{"compound": "Ga2Si2O7", "space_group": "C2/m", "system": "(20-1) surface, from the bulk band edges", "method": "ML-hybrid DFT (HSE06)", "ionization potential [eV]": 9.9}
{"compound": "amorphous Fe71Ca18Si11 oxide", "method": "ML-r2SCAN with HSE06's shift", "remark": "a learned potential made the glass; this method failed a lab check", "predicted Tauc gap energy E_T [eV]": 4.1}
{"compound": "In0.1875Al0.8125As0.3125Sb0.6875/GaAs0.375Sb0.625 on InP(001)", "method": "ML-HSE06+SOC", "remark": "this method failed a lab check", "conduction band offset E_c(second layer) − E_c(first layer) [eV]": -0.4}
{"compound": "Mg-ended cubic perovskite-structured KMgF3(001) covered by Re(0001)", "method": "ML-r2SCAN+rVV10", "remark": "this method failed a lab check", "ideal work of separation [J m-2]": 0.6}